Machine-learning estimates, not calculations

* cuprite Cu2O, complex of substitutional In on the Cu site and In at a site normally held by Cu at nearest-neighbour separation: surrogate HSE06 equilibrium binding energy at the valence band's top -0.31 eV
* 2H-WS2 (P63/mmc), Al on the W site paired with a C atom at an interstitial site: surrogate HSE06 Fermi-level-dependent binding energy at the conduction band's bottom 1.66 eV
* B4 ZnO, Ni interstitial with one Mn atom in place of a host Zn atom as its nearest neighbour: ML-HSE06 E_B (neutral) 0.43 eV
* quartz-type GeO2, Mg at a Ge site paired with substitutional Si on the Ge sublattice: ML-HSE06 binding energy with pair and constituents neutral 0.46 eV
* polar orthorhombic HfO2, extra, interstitial chromium atom beside a zirconium atom occupying a hafnium site: ML-estimated HSE06 association energy for Zr_Hf(0) + Cr_i(+3) → Zr_Hf–Cr_i(+3) 0.05 eV
* rutile TiO2, complex of silver replacing a titanium atom and yttrium on the titanium site: estimated HSE06 binding energy, neutral complex from neutral partners 0.47 eV
* wurtzite GaN, substitutional boron on the gallium sublattice next to a Cr_i interstitial: surrogate HSE06 binding energy of the pair in charge state +2 1.3 eV
* tetragonal rutile SnO2, Sr substituting for Sn paired with a missing O atom: ML-predicted HSE06 binding energy of the pair in charge state +2 1.25 eV
* cubic InP (F-43m), Mn substituting for In immediately neighbouring one As atom in place of a host In atom: ML-estimated HSE06 pair binding energy at total charge +1 0.65 eV
* Si2N2O (Cmc21), F_N-Fe_Si pair: surrogate HSE06 complex binding energy for total charge -2 1.32 eV
* crystalline InGaZnO4, with Ga and Zn ordered in rows, substitutional Sr on the Zn site and Mg occupying one Zn site on neighbouring sites: surrogate HSE06 binding energy of the complex formed via Mg_Zn(0) + Sr_Zn(0) → Mg_Zn–Sr_Zn(0) 0.04 eV
* cubic GaSb, first-neighbour pair formed by Sc substituting for Ga and Y at a site normally held by Ga: ML-predicted HSE06 binding energy with the Fermi level at the valence band's top -0.01 eV
* h-BN (P63/mmc), Zr on B's site next to interstitial Ni: ML-estimated HSE06 binding energy (attraction positive) for Zr_B(+1) + Ni_i(+1) → Zr_B–Ni_i(+2) -0.29 eV
* HfZrO4 (Pc), S on O's site next to interstitial Cr, an ordered alloy: ML-predicted HSE06 energy released by the reaction S_O(0) + Cr_i(+1) → S_O–Cr_i(+1) 0.46 eV
* molybdenite (MoS2) (P63/mmc), complex of a C_i interstitial and a Li atom at an interstitial site: ML-estimated HSE06 binding energy (positive if they attract) (between neutral defects) 1.13 eV
* bulk 2H-WSe2, In on W's site next to a vacancy of W: surrogate HSE06 neutral complex dissociation energy 1.24 eV
* monoclinic ZrO2, nearest-neighbor pair of an extra, interstitial Co atom and substitutional Hf on the Zr sublattice: ML-estimated HSE06 energy lowering upon pairing, Hf_Zr(0) + Co_i(0) → Hf_Zr–Co_i(0) 0.04 eV
* bixbyite In2O3, nearest-neighbor pair of an extra, interstitial C atom and substitutional Sr on the In sublattice: ML-estimated HSE06 energy lowering upon pairing, Sr_In(-1) + C_i(+4) → Sr_In–C_i(+3) 2.23 eV
* 4H-SiC (P63mc), N_i defect with substitutional B on the Si site as its nearest neighbour: ML-HSE06 binding energy (positive if they attract) (between neutral defects) 2.94 eV
* ZB GaAs, complex of C replacing a Ga atom and Mg substituting for Ga: ML-estimated HSE06 neutral binding energy 1.79 eV
* wurtzite AlN (P63mc), C atom at an interstitial site next to a Fe_i interstitial: ML-HSE06 defect-pair binding energy for C_i(+4) + Fe_i(+1) → C_i–Fe_i(+5) -1.87 eV
* sphalerite ZnTe, Cl substituting for Te immediately neighbouring the Mo_Zn substitutional defect: ML-predicted HSE06 complex binding energy with E_F at mid-gap 0.48 eV
* zinc-blende ZnS, F substituting for S in the first coordination shell of an empty Zn lattice site: surrogate HSE06 binding energy (positive if they attract) (F_S(+1) + v_Zn(0) → F_S–v_Zn(+1)) 1.1 eV
* diamond-cubic Ge (Fd-3m), vacancy of Ge next to interstitial Co: ML-HSE06 binding energy (positive if they attract) (v_Ge(-4) + Co_i(+1) → v_Ge–Co_i(-3)) 1.73 eV